ML estimates

Im-3m V(110) on F-43m InAs(111)A by ML-r²SCAN+rVV10 with HSE06 band edges (remark: this method failed a lab check) -> n-SBH -0.16 eV
BiMgAsCl2 in R3m by ML-HSE06+D3 -> estimated band gap E_g 1.60 eV
YFe2Si2B in P4/mmm, (110) surface by ML-DFT (r2SCAN) -> work function Φ 3.91 eV
Lu2Te3 in Immm by ML-r²SCAN+rVV10 (remark: without LO-TO splitting) -> top zone-centre optical mode 158 cm^-1